According to ML-r2SCAN+U, tetragonal CrNa2RbO4 (No. 121) has a formation energy of -2.0 eV per atom.
At the ML-DFT-r2SCAN level, the (151) surface plane of orthorhombic lithium orthozirconate (No. 63) shows an ionisation energy of 5.3 eV.